Surrogate-model predictions

Compound	Symmetry	Case	Method	Remark	Result
quartz-type GeO2	-	V_Ge-Na_i pair	surrogate HSE06	-	complex binding energy for total charge +1 0.74 eV
Hf0.5Zr0.5O2 in hafnia's polar orthorhombic form, with Hf and Zr in alternate (001) planes	-	nearest-neighbour pair of interstitial Cu and an extra Mn atom between lattice sites	ML-estimated HSE06	-	binding energy (positive if they attract) (Cu_i(+1) + Mn_i(+2) → Cu_i–Mn_i(+3)) 0.05 eV
wurtzite GaN	P63mc	nearest-neighbor pair of a beryllium interstitial and a beryllium atom at an interstitial site	ML-HSE06	shallow levels aren't counted	transition level below conduction band (+4/+2) 0.67 eV
beta-Ga2O3	-	Mo-on-Ga substitution directly beside K at an interstitial site	ML-predicted HSE06	-	fixed-charge binding energy (q = +1) 0.11 eV
wurtzite ZnO	P63mc	nearest-neighbour configuration of one Re atom in place of a host Zn atom and the Mg_Zn substitutional defect	ML-predicted HSE06	-	reaction energy gain for Mg_Zn(0) + Re_Zn(+1) → Mg_Zn–Re_Zn(+1) 0.01 eV
ZnTe	F-43m	Se on interstitial sites in the -2 charge state, zinc-blende	estimated r2SCAN	-	migration barrier 1.11 eV
GaAs	-	C in interstitial configuration in charge state -1, zinc-blende	ML-r2SCAN	-	kinetic barrier to long-range diffusion 0.91 eV
monoclinic HfO2	-	Li_Hf-Ta_Hf pair	ML-estimated HSE06	-	defect-pair binding energy for Li_Hf(0) + Ta_Hf(+1) → Li_Hf–Ta_Hf(+1) 0.23 eV